Surrogate-model predictions

formula	theory	remark	work of separation [J m-2]
CsCl-type TiRe(111) on top of hexagonal NiSb(10-11)	estimated r²SCAN+rVV10	-	4.04
cubic Pd3Sn(110) on top of PbFCl-type LaSF(001)	estimated r²SCAN+rVV10	this method failed a lab check: work of separation	1.61
Na(110) in contact with TaN(11−20) (ε-TaN structure)	estimated r²SCAN+rVV10	this method has passed no lab check, and failed one on pairs that react	1.3
orthorhombic NbB(111) on top of cubic LaRh2(110)	estimated r²SCAN+rVV10	-	4.53
face-centered cubic Pb(100) on top of C49 ZrSi2(010)	estimated r²SCAN+rVV10	-	1.94
trigonal Cs2PtC2(10-10) on top of orthorhombic CaSnO3(001)	estimated r²SCAN+rVV10	-	0.56
face-centered cubic Au(100) on top of hexagonal SrAg5(0001)	estimated r²SCAN+rVV10	-	2.61
cubic VH2(111) on top of rhombohedral CaGa2As2(10-14)	estimated r²SCAN+rVV10	this method failed a lab check: work of separation	0.84
body-centered cubic Ta(111) on top of monoclinic Ni3Sn4(001)	estimated r²SCAN+rVV10	-	3.33
B2 NdZn(110) on top of rutile-type IrO2(100)	estimated r²SCAN+rVV10	-	4.41
B3 AlSb(110) on top of cubic KCl(100)	estimated r²SCAN+rVV10	-	0.19
monoclinic NbSb2(10-1) on top of tetragonal SnO(001)	estimated r²SCAN+rVV10	this method failed a lab check: work of separation	0.6